Surrogate-model predictions

| formula | space group | case | functional | remark | result |
|---|---|---|---|---|---|
| 4H-silicon carbide | P6_3mc | Ba–vacancy complex (Ba_{Si}–Va_{C}) | surrogate HSE06 | shallow levels aren't counted | (2+/+) thermodynamic transition level above the valence band edge 0.47 eV |
| m-hafnium oxide | - | W–Cu complex (W_{Hf}–Cu_{i}) | ML-predicted HSE06 | - | binding energy (W_{Hf}′ + Cu_{i}′ ⇌ (W_{Hf}-Cu_{i})′′, energy cost of separating the pair) 0.69 eV |